amorphous aluminum-tellurium (43 at.% Al and 57 at.% Te) by ML-r2SCAN+rVV10 (remark: a learned potential made the glass) -> energy of formation ΔEf -0.37 eV atom⁻¹